These calculated values have been blurred a little, so none is exact

Q: What does approximate HSE give for a P dopant on a C site paired with antisite Si on the C sublattice in 4H-SiC?
A: The binding energy (P_C⁺ + Si_C⁰ → (P_C–Si_C)⁺, positive if bound) is -0.3 eV.

Q: What does approximate HSE give for a Hf dopant on an Y site paired with a N dopant on an O site in cubic Y₂O₃?
A: The (+/3+) defect level above the top of the valence band is 1.25 eV.

Q: What does approximate HSE give for a Si dopant on an Al site paired with a Ti dopant on an Al site in corundum (Al₂O₃)?
A: The (+/2+) defect level above the top of the valence band is 4.34 eV.

Task: estimate the approximate HSE result for an Al dopant on a Zr site paired with a N dopant on an O site in monoclinic ZrO₂.
Answer: binding energy (Al_Zr⁻ + N_O⁴⁺ → (Al_Zr–N_O)³⁺, positive if bound) 2.91 eV

Q: What does approximate r²SCAN give for migration of the Al interstitial in β-Si₃N₄ (1+ charge state)?
A: The E_mig along [0 0 1] is 0.69 eV.

Task: estimate the approximate HSE result for a N dopant on an As site paired with an As vacancy in zincblende GaAs (remark: N_As–v_As can rearrange into a lower defect; v_As can rearrange into a lower defect).
Answer: binding energy (N_As⁰ + V_As⁺ → (N_As–V_As)⁺, positive if bound) 0.35 eV

Q: What does approximate HSE give for an In dopant on a Ga site paired with a P dopant on a N site in alpha-GaN?
A: The (0/+) defect level below the bottom of the conduction band is 3.08 eV.

Q: What does approximate HSE give for a Hf dopant on an Al site paired with a Si dopant on an Al site in wurtzite AlN [P6₃mc]?
A: The (−/0) defect level above the top of the valence band is 5.2 eV.

Q: What does approximate HSE give for a substitutional As impurity paired with a substitutional Si impurity in Ge-I?
A: The binding energy (neutral pair from neutral constituents, positive if bound) is 0 eV.

Task: estimate the approximate r²SCAN result for Mn migration by the interstitial mechanism in SnO2 [P42/mnm] (rutile, charge +2, unpaired electrons: 5).
Answer: E_mig along [0 0 1] 0.3 eV

Task: estimate the approximate HSE result for N on Si's site next to a vacancy of Si in diamond cubic Si [Fd-3m].
Answer: binding energy (N_Si⁺ + V_Si⁰ → (N_Si–V_Si)⁺, positive if bound) 1.85 eV

Task: estimate the approximate r²SCAN result for migration of the Ti_Ga–V_Ga pair in β-Ga₂O₃ (2- charge state).
Answer: E_mig along [0 1 0] 2.89 eV

Task: estimate the approximate HSE result for La on Ca's site next to a vacancy of Ca in CaF2 [Fm-3m] (remark: the host may rearrange around La_Ca–v_Ca(+1); the host may rearrange around v_Ca(0)).
Answer: binding energy (La_Ca⁺ + V_Ca⁰ → (La_Ca–V_Ca)⁺, positive if bound) 0.76 eV

Q: What does approximate HSE give for N on O's site next to Ta on Hf's site in HfZrO4 [Pc] (an ordered alloy)?
A: The (2−/−) defect level above the top of the valence band is 4.9 eV.

Task: estimate the approximate HSE result for a Be dopant on an Al site paired with an As vacancy in B3 AlAs.
Answer: binding energy (Be_Al⁻ + V_As³⁺ → (Be_Al–V_As)²⁺, positive if bound) 1.42 eV

Q: What does approximate HSE give for a W dopant on a Hf site paired with an O vacancy in monoclinic HfO₂?
A: The binding energy (W_Hf²⁺ + V_O²⁺ → (W_Hf–V_O)⁴⁺, positive if bound) is -0.57 eV.

Q: What does approximate HSE give for a N dopant on an O site paired with a Na dopant on a Zn site in B4 ZnO (remark: N_O–Na_Zn(+4) may not be converged; the host may rearrange around N_O(+3); a level of Na_Zn may be missing)?
A: The binding energy (N_O³⁺ + Na_Zn⁻ + 2 h⁺ → (N_O–Na_Zn)⁴⁺, positive if bound) is 3.13 eV.

Q: What does approximate HSE give for a Se vacancy paired with a Se vacancy in 2H-WSe₂ [P6₃/mmc]?
A: The (−/0) defect level above the top of the valence band is 0.99 eV.

Task: estimate the approximate HSE result for Be on C's site next to Sn on C's site in C [Fd-3m].
Answer: binding energy (Be_C⁻ + Sn_C⁰ → (Be_C–Sn_C)⁻, positive if bound) 2.18 eV

Task: estimate the approximate HSE result for a Hf dopant on a Ge site in hexagonal GeO₂.
Answer: (0/+) defect level above the top of the valence band 0.71 eV

Q: What does approximate r²SCAN give for vanadium migration by the interstitial mechanism in GaSb [F-43m] (zinc-blende, charge +2, unpaired electrons: 3)?
A: The migration barrier in all three dimensions is 0.89 eV.

Q: What does approximate HSE give for Al on Si's site next to Al on Si's site in Si2N2O [Cmc21]?
A: The binding energy (Al_Si⁰ + Al_Si⁺ → (Al_Si–Al_Si)⁺, positive if bound) is 0.53 eV.

Task: estimate the approximate HSE result for an O vacancy paired with a Ti vacancy in tetragonal SrTiO₃ (remark: sensitive to the host's soft mode; the perfect host can distort, which the reference lacks; the host may rearrange around v_O–v_Ti(+2); a lower state of v_O–v_Ti(+2) may be missing; the host may rearrange around v_Ti(0); v_Ti can rearrange into a lower defect).
Answer: binding energy (V_O²⁺ + V_Ti⁰ → (V_O–V_Ti)²⁺, positive if bound) 0.49 eV

Task: estimate the approximate HSE result for Zr on Sc's site next to a vacancy of O in cubic Sc2O3 [Ia-3].
Answer: binding energy (Zr_Sc⁺ + V_O²⁺ → (Zr_Sc–V_O)³⁺, positive if bound) -0.79 eV

Q: What does approximate HSE give for an O vacancy paired with an O vacancy in B1 MgO?
A: The (3+/4+) defect level above the top of the valence band is 1.57 eV.

Q: What does approximate r²SCAN give for migration of the Ni interstitial in zincblende GaP (neutral charge state)?
A: The migration barrier in all three dimensions is 0.62 eV.

Q: What does approximate HSE give for a Mg dopant on a Ti site paired with an O vacancy in anatase (TiO₂)?
A: The binding energy (Mg_Ti²⁻ + V_O²⁺ → (Mg_Ti–V_O)⁰, positive if bound) is 0.39 eV.

Q: What does approximate HSE give for Al migration by the interstitial mechanism in HfSiO4 [I41/amd] (zircon-type, charge +1)?
A: The migration barrier in all three dimensions is 1.92 eV.

Q: What does approximate HSE give for the H interstitial in 2H-WS₂ [P6₃/mmc]?
A: The (−/0) defect level above the top of the valence band is 0.96 eV.

Q: What does approximate HSE give for an O dopant on a N site paired with a S dopant on a N site in cubic B1 N1 [F4̄3m]?
A: The (0/2+) defect level below the bottom of the conduction band is 1.79 eV.

Q: What does approximate HSE give for a Be dopant on an In site paired with antisite P on the In sublattice in zincblende InP [F4̄3m]?
A: The binding energy (Be_In⁻ + P_In²⁺ → (Be_In–P_In)⁺, positive if bound) is 1.14 eV.

Task: estimate the approximate HSE result for Ge on La's site next to interstitial O in hexagonal La2O3 [P-3m1] (remark: some electrons of Ge_La–O_i(-5) may be the host's own; the host may rearrange around Ge_La–O_i(-5)).
Answer: binding energy (Ge_La³⁻ + Oᵢ²⁻ → (Ge_La–Oᵢ)⁵⁻, positive if bound) -0.46 eV